Estimates, from a fitted model

Columns: ML-estimated polycrystalline bulk modulus [GPa]; ML-estimated atomic volume Ω [Å³]; ML-estimated enthalpy of formation [eV/atom]
Sm1.7Bi0.3Ir2O7 is 194, 12.55, -2.11
Na2 O3 is 36.0, 12.95, -1.07
Ag4 O22 Sr5 V6 is 73, 14.33, -2.39
Sr2Pt3O8 is 123, 14.04, -1.51
Co1 Ga1 Y1 is 86, 18.16, -0.51
hexagonal Co1 Cr1 Pt1 Ru1 (P6_3/mmc) is 237, 13.12, -0.09
hexagonal Mn1 Ni1 S1 (P-62m) is 95, 14.20, -0.61
CaHf0.22Ge1.78O5 is 113, 12.57, -2.55
CsTi3 is 26.0, 29.8, 0.08
iron monohydride is 168, 6.89, -0.01
Ga1 Se8 Sn4 is 32.4, 26.9, -0.46
Fe3 In3 N4 O15 is 66, 12.71, -1.11
Ti3Si0.9Ge0.1C2 is 183, 12.01, -0.90
Ge4S9 is 17.9, 25.1, -0.40
La2 S6 Se1 is 53, 23.6, -1.55
O7 P2 Ru1 is 47.8, 12.33, -2.01
Mn2.97Re0.03B4 is 225, 8.23, -0.39
Ge5 Mg3 P10 Zn2 is 74, 21.1, -0.35
Cu1 Ge1 is 102, 15.12, 0.00
Cs2B8O13 is 32.4, 13.09, -2.67
Ge3 Pb2 S5 is 40.4, 23.2, -0.45
O11 Sn3 is 70, 12.60, -0.96
C8PdH6 is 12.7, 10.52, 0.12
O16 Os1 Ru7 is 282, 10.44, -1.09
Ga2 H8 Ni1 is 15.3, 10.97, 0.04
Mg1 O9 Pb3 Ta2 is 111, 13.38, -2.37
tetragonal Ca1 Pt1 Sn1 (I4_1md) is 90, 22.2, -0.90
tetragonal C1 Mo2 Nd1 Si2 (P4/mmm) is 162, 15.84, -0.51
Ce1 Ge2 O6 is 137, 12.37, -2.52
Ag3LuF6 is 63, 14.86, -2.36
Y0.97La0.03As0.994P0.006O4 is 141, 13.04, -2.72
GaF2.7Br0.3 is 39.0, 13.52, -2.78